Crystal	Space group	Case	Method	Result
(001) BiRa6F12 surface	P-1	from the bulk band edges	ML-hybrid DFT (HSE06)	valence band maximum below the vacuum level 2.88 eV
Sn2Sr9GeF6	Cc	-	ML-DFT (r2SCAN)	static dielectric constant ε_0 19.7